Estimated by a model fitted to DFT

Task: estimate the estimated HSE06 result for Mg on Hf's site next to Se on O's site in HfO2 in Pca21 (remark: shallow levels aren't counted).
Answer: (0/2+) CTL below the CBM 4.18 eV

Q: What does ML-HSE06 give for the Li_Al-Fe_Al associate in w-AlN (remark: shallow levels aren't counted)?
A: The (2−/−) CTL below the CBM is 3.66 eV.